# Estimates from a network trained on simulations

Calculations on SiW on amorphous SiO2 with ML-r²SCAN (remark: a learned potential made the glass; this method failed a lab check) yield an effective work function of the metal on the dielectric of 4.36 eV.

Calculations on a crystalline SrC/a-Al2O3 stack with ML-r²SCAN (remark: a learned potential made the glass; this method failed a lab check) yield an effective work function of the metal on the dielectric of 3.29 eV.

With ML-r²SCAN, we obtain for an AgTa/a-HfO2 stack, with 2 O/nm² at the interface (remark: a learned potential made the glass; this method failed a lab check) an effective work function of the metal on the dielectric of 4.09 eV.

With ML-r²SCAN, we obtain for Y3Sb on amorphous ZrO2 (remark: a learned potential made the glass; this method failed a lab check) an effective work function of the metal on the dielectric of 3.54 eV.

With ML-r²SCAN, we obtain for a Cd3Ti/a-ZrO2 stack (remark: a learned potential made the glass; this method failed a lab check) an effective work function of the metal on the dielectric of 3.76 eV.

With ML-r²SCAN, we obtain for a Fe3Mo/a-ZrO2 stack, with 2 O/nm² at the interface (remark: a learned potential made the glass; this method failed a lab check) an effective work function of the metal on the dielectric of 4.31 eV.

With ML-r²SCAN, we obtain for a crystalline HfCdN2/a-ZrO2 stack, with 4.5 O/nm² at the interface (remark: a learned potential made the glass; this method failed a lab check) an effective work function of the metal on the dielectric of 4.26 eV.

Calculations on a CaBi/a-ZrO2 stack with ML-r²SCAN (remark: a learned potential made the glass; this method failed a lab check) yield an effective work function of the metal on the dielectric of 3.60 eV.

With ML-r²SCAN, we obtain for a crystalline NbRe/a-Al2O3 stack, with 4.5 O/nm² at the interface (remark: a learned potential made the glass; this method failed a lab check) an effective work function of the metal on the dielectric of 4.38 eV.

With ML-r²SCAN, we obtain for a TlMg/a-ZrO2 stack (remark: a learned potential made the glass; this method failed a lab check) an effective work function of the metal on the dielectric of 3.54 eV.

With ML-r²SCAN, we obtain for a W3Sr/a-SiO2 stack (remark: a learned potential made the glass; this method failed a lab check) an effective work function of the metal on the dielectric of 2.97 eV.

Calculations on BiV on amorphous ZrO2 with ML-r²SCAN (remark: a learned potential made the glass; this method failed a lab check) yield an effective work function of the metal on the dielectric of 4.25 eV.

Calculations on BiRh on amorphous ZrO2 with ML-r²SCAN (remark: a learned potential made the glass; this method failed a lab check) yield an effective work function of the metal on the dielectric of 4.41 eV.

With ML-r²SCAN, we obtain for crystalline ZrC on amorphous ZrO2 (remark: a learned potential made the glass; this method failed a lab check) an effective work function of the metal on the dielectric of 4.39 eV.

Calculations on a crystalline Zr3MoC4/a-HfO2 stack with ML-r²SCAN (remark: a learned potential made the glass; this method failed a lab check) yield an effective work function of the metal on the dielectric of 4.15 eV.

Calculations on Ni3Y on amorphous Al2O3 with ML-r²SCAN (remark: a learned potential made the glass; this method failed a lab check) yield an effective work function of the metal on the dielectric of 3.71 eV.

With ML-r²SCAN, we obtain for crystalline HfV on amorphous HfO2 (remark: a learned potential made the glass; this method failed a lab check) an effective work function of the metal on the dielectric of 3.57 eV.

With ML-r²SCAN, we obtain for largely disordered SrTi on amorphous ZrO2 with 7 O/nm² between them (remark: a learned potential made the glass; this method failed a lab check) an effective work function of the metal on the dielectric of 3.47 eV.

With ML-r²SCAN, we obtain for Fe3Bi on amorphous HfO2 (remark: a learned potential made the glass; this method failed a lab check) an effective work function of the metal on the dielectric of 4.34 eV.

Calculations on a ZrGa/a-Al2O3 stack with ML-r²SCAN (remark: a learned potential made the glass; this method failed a lab check) yield an effective work function of the metal on the dielectric of 3.82 eV.

Calculations on a BiNi/a-HfO2 stack with ML-r²SCAN (remark: a learned potential made the glass; this method failed a lab check) yield an effective work function of the metal on the dielectric of 4.42 eV.

With ML-r²SCAN, we obtain for a FeMo/a-SiO2 stack (remark: a learned potential made the glass; this method failed a lab check) an effective work function of the metal on the dielectric of 4.11 eV.

Calculations on an Al3Sc/a-HfO2 stack with ML-r²SCAN (remark: a learned potential made the glass; this method failed a lab check) yield an effective work function of the metal on the dielectric of 3.47 eV.

Calculations on an Ag3Mn/a-HfO2 stack with ML-r²SCAN (remark: a learned potential made the glass; this method failed a lab check) yield an effective work function of the metal on the dielectric of 4.02 eV.